These notes report only estimates from a machine-learned model of what the named methods would give, not calculations or measurements. Some random noise has been added.

With exchange and correlation described by surrogate HSE, the E_bind (positive means attraction) for neutral defects for a hydrogen interstitial defect neighboring a sodium interstitial defect in rhombohedral lanthanum aluminate is 0.75 eV.
The surrogate HSE functional places the binding energy E_b (positive means attraction) for neutral pair from neutral constituents for the F_As-Cu_i associate in zinc-blende BAs at about 2.1 eV.
If surrogate HSE is used for a pair made of gallium at the molybdenum position and carbon at the sulfur position in 2H-molybdenum disulphide (P63/mmc), the resulting pair binding energy (neutral defects, positive means attraction) is about 1.4 eV.
[surrogate HSE] The binding energy (positive if they attract) (between neutral defects) for P on Si's site next to interstitial Hf in 4H-SiC (P63mc) is 1.55 eV.
What does surrogate HSE give for the E_bind (neutral defects, energy cost of separating the pair) of interstitial Fe neighboring a S substitutional on O in corundum (alumina)? 0.9 eV.
For the defect-defect binding energy for a complex of an extra C atom on the monolayer and an adsorbed Zr atom at nearest-neighbour separation in 1L tungsten disulfide (remark: all defects neutral), the surrogate HSE value is 4.2 eV.
For reference, the surrogate HSE E<sub>bind</sub> (isolated defects minus complex) for neutral defects for the Cl–P complex (Cl<sub>i</sub>–P<sub>O</sub>) in theta-Al<sub>2</sub>O<sub>3</sub> is 1.8 eV.
The binding energy (positive if they attract) (between neutral defects) for the Ga vacancy adjacent to interstitial Zr in zinc-blende GaAs, according to surrogate HSE, is 4.4 eV.
Surrogate HSE | a complex of a P dopant on a S site and a Zr dopant on a Mo site in 2H-MoS2 | binding energy (positive if they attract) (between neutral defects) | about 0.4 eV
For Ni incorporated on the Al sublattice adjacent to P incorporated on the O sublattice (Ni<sub>Al</sub>–P<sub>O</sub>) in corundum (Al<sub>2</sub>O<sub>3</sub>), the complex binding energy (positive if bound) for neutral defects at the surrogate HSE level of theory is 1.8 eV.
When the bromine–tungsten complex (Br_O–W_Ti) in rutile titanium dioxide is treated with surrogate HSE, the binding energy (energy released on pairing) for neutral defects is about 1.9 eV.
This section concerns the complex formed by bismuth incorporated on the arsenic sublattice and the fluorine interstitial in cubic BAs (F-43m), whose E_bind (neutral pair from neutral constituents, positive if bound) in surrogate HSE is 0.5 eV.
The E_b (neutral defects, isolated defects minus complex) that surrogate HSE assigns to the Al_i–V_Te pair in zinc blende CdTe (F-43m, cubic) is about 1.5 eV.
Going by surrogate HSE, the complex binding energy (sum of the two neutral formation energies minus that of the neutral pair) for an added Cu atom on top of the layer immediately neighbouring vanadium substituting for Mo in 1L molybdenum disulfide should be 2.2 eV.
As for the Fe$_\text{Zn}$-Mn$_\text{i}$ associate in zinc telluride (No. 216), the E$_{bind}$ (isolated defects minus complex) for neutral defects with surrogate HSE comes out at 2.1 eV.
